ML-DFT-r2SCAN gives rhombohedral Ce8 N6 O9 Sc4 (space group R-3m) a plasma frequency of 1.19 eV. ML-DFT-r2SCAN gives orthorhombic Ag1 Hf12 Pd10 Si1 (space group Pmma) a plasma frequency of 3.26 eV. ML-DFT-r2SCAN gives monoclinic S12 Ta7 (space group C2/m) a plasma frequency of 1.80 eV. ML-r2SCAN+rVV10 predicts that cubic S2 Se2 Ta1 Zr1 (space group F-43m) has a plasma frequency of 2.24 eV. ML-DFT-r2SCAN gives hexagonal B2 Ce3 Ru13 (space group P6_3mc) a plasma frequency of 2.37 eV. ML-DFT-r2SCAN gives orthorhombic Ir2 W1 (space group Immm) a plasma frequency of 5.96 eV. ML-DFT-r2SCAN gives Ni6Zn2C (space group P-3) a plasma frequency of 2.62 eV. ML-DFT-r2SCAN gives orthorhombic Au1 Ca2 Tl2 (space group Immm) a plasma frequency of 4.52 eV. ML-r2SCAN, from the Fermi surface gives rhombohedral Ge1 Pd3 Sr2 (space group R-3m) a mean plasma frequency of 4.27 eV. ML-DFT-r2SCAN predicts that tetragonal C1 Mn1 Sc2 Sn1 (space group P4/mmm) has a plasma energy in r2SCAN of 2.73 eV. ML-DFT-r2SCAN predicts that hexagonal Ca25 Mn6 Ni9 (space group P-6) has a plasma frequency of 1.52 eV. ML-DFT-r2SCAN predicts that tetragonal C11 Cr13 Hg6 Sn9 Ta1 (space group P4/mmm) has a plasma frequency of 2.97 eV. ML-r2SCAN+U gives Ba3AgLi2O9 (space group P-42m) a plasma frequency of 1.58 eV. ML-DFT-r2SCAN gives tetragonal Ca2 Ge2 Ni1 Sc1 (space group P-4m2) a plasma frequency of 2.36 eV. ML-DFT-r2SCAN gives Fe2VSi (space group Fm-3m) a plasma frequency of 3.68 eV. ML-DFT-r2SCAN gives orthorhombic Au1 Cu1 La1 (space group Pmma) a plasma frequency of 4.33 eV. ML-DFT-r2SCAN gives tetragonal Ni1 Rh2 Zr3 (space group P4/mmm) a plasma frequency of 5.12 eV. ML-DFT-r2SCAN predicts that Ca2MgNi6 (space group P6/mmm) has a plasma frequency of 3.17 eV. ML-DFT-r2SCAN predicts that cubic Al3 Pa1 (space group Pm-3m) has a plasma frequency of 5.79 eV. ML-r2SCAN+rVV10 predicts that rhombohedral Ba1 Gd1 O3 (space group R-3c) has a plasma frequency of 2.32 eV. ML-DFT-r2SCAN predicts that orthorhombic Cu2 La3 Sn4 Y1 (space group Fmm2) has a plasma frequency of 1.78 eV. ML-DFT-r2SCAN gives Zn8Ga3Ag2Sn4Pd3 (space group P-4m2) a plasma frequency of 5.97 eV. ML-DFT-r2SCAN gives orthorhombic Au1 In1 Sn4 (space group Cmmm) a plasma frequency of 7.25 eV. ML-DFT-r2SCAN predicts that tetragonal Ca2 Ga2 Zn1 (space group I4mm) has a plasma frequency of 4.42 eV. ML-DFT-r2SCAN gives Ga3Ni2Si3 (space group Cmcm) a plasma frequency of 4.77 eV. ML-DFT-r2SCAN predicts that monoclinic Mg1 Ni3 P1 Ti5 Y2 (space group Cm) has a plasma frequency of 1.80 eV. ML-DFT-r2SCAN gives cubic Al1 Fe1 Sb2 V7 (space group Pm-3) a plasma frequency of 1.92 eV. ML-r2SCAN, from the Fermi surface predicts that tetragonal Ir15 La2 Mo9 Pd3 (space group P4/mmm) has a mean plasma frequency of 4.10 eV. ML-DFT-r2SCAN gives tetragonal Al1 Au6 Mn1 (space group I4/mmm) a plasma frequency of 6.36 eV. ML-DFT-r2SCAN predicts that VNi2Pt2 (space group C2/m) has a plasma frequency of 3.53 eV. ML-DFT-r2SCAN gives MgHf2Ni3 (space group P4/mmm) a plasma frequency of 4.83 eV. ML-DFT-r2SCAN gives triclinic Ca24 Cr12 Pd1 Si3 (space group P1) a plasma frequency of 1.20 eV.